Approximate values: calculated results with some random noise added.

In the case of an interfacial In_Ge or In_Si defect in the Si₀.₇₅Ge₀.₂₅/Si(110) heterostructure (1.19 x 10^14 cm^-2) (remark: the alloy is an ordered stand-in), the segregation energy relative to bulk silicon from approximate HSE06 is about -0.05 eV.
The value we adopt for the approximate HSE06 binding energy of the complex (neutral defects, positive means attraction) of S on O's site next to S on O's site in beta-Ga2O3 (C2/m) is 0.41 eV.
The entry for I4/mcm Ta2Si(101) on Pnma InSbS3(001) (remark: this method failed a lab check: a barrier's change between two metals on one substrate) records the approximate r2SCAN+rVV10 with HSE06 band edges p-type Schottky barrier as about 2.16 eV.
With approximate r2SCAN, the activation barrier for 3D migration (upper bound) for Fᵢ migration in anatase TiO₂ (I4₁/amd, q=+1) (remark: At the highest saddle the closed shell isn't the lowest electronic state) is about 2.96 eV.
For Zrᵢ migration in β-Ga₂O₃ (C2/m, q=+4) (remark: In r2SCAN a form with the displaced host atom further from the guest, or the host further rearranged, lies up to 0.2 eV below the lowest compact form), we find the approximate r2SCAN migration barrier along [0 1 0] to be about 1.0 eV.
The valence band discontinuity ΔEv (positive if higher in the first layer) that approximate HSE06 + spin-orbit coupling assigns to the junction between MgS₁₋ₓSeₓ (x = 0.1875) and ZnSe₁₋ₓTeₓ (x = 0.125) (substrate: GaAs(110)) is -1.43 eV.
For iridium containing dissolved palladium at 500 kelvin, approximate r2SCAN gives the segregation energy at the most favourable site as -0.37 eV.
System: gold containing dissolved gallium at 650 kelvin; functional: approximate r2SCAN; ΔG_seg (bulk → GB): -0.57 eV.
For Pm-3m LiTl(111) on P63/mmc Li3P(0001) (remark: this method failed a lab check: a barrier's change between two metals on one substrate), the n-type Schottky barrier at the approximate r2SCAN+rVV10 with HSE06 band edges level of theory is about 0.3 eV.
This section concerns a complex of a nitrogen vacancy defect and hafnium on the aluminum site in wurtzite AlN (P6₃mc), whose binding energy of the complex ((Hf_Al–Vac_N)[+] formed from Hf_Al[+] + Vac_N[0], positive means attraction) in approximate r2SCAN is about 1.1 eV.
The approximate HSE06 binding energy of the complex (neutral defects, positive means attraction) for Al on Si's site next to N on O's site in α-quartz SiO2 (P3221) is about 1.52 eV.
Approximate HSE06 + spin-orbit coupling puts the valence band discontinuity ΔEv (positive if higher in the first layer) for the junction between InP and Zn₀.₁₈₇₅Cd₀.₃₁₂₅Mg₀.₅Se (substrate: InP(110)) at about 1.05 eV.
Next is Al migration by the vacancy mechanism in TiO2 (I41/amd, anatase, on Ti's site, paired with a vacancy of Ti, charge -5) (remark: The guest and the vacancy have formal charges of one sign, so they may repel, and be kept together only by the definition), where approximate HSE06 puts the peak energy of the highest guest-atom jump at 2.3 eV.
Estimated electron barrier height shift for Sn substituting for Ge in the amorphous layer at the Ti₀.₃₃(Si,Ge)0.67/Si₀.₅Ge₀.₅ interface (site 4, coordinated by 2 Ti, 3 Ge and 1 Si, sample 4) (approximate r2SCAN (VASP, relaxed)): about -0.1 eV.
In approximate r2SCAN, the ΔE relative to the closest pair (lowest found, q = 0, d = 3.73 Å) associated with a complex of lanthanum on the hafnium site and fluorine on the oxygen site in monoclinic HfO₂ is 0.3 eV.
Going by approximate HSE06, the migration barrier for 3D diffusion for Hᵢ migration in zinc blende ZnS (F4̄3m, q=-1) should be about 0.93 eV.
Note that the approximate r2SCAN+rVV10 with HSE06 band edges conduction band discontinuity ΔEc (positive if higher in the film) for the cubic HfO₂(111)/rhombohedral GeSb₂Te₄(0001) heterointerface is about 2.5 eV.
